{"formula": "Be2BPN4", "sg": "Pc", "xc": "ML-r2SCAN", "magnetic moment [μB per atom]": 0.000}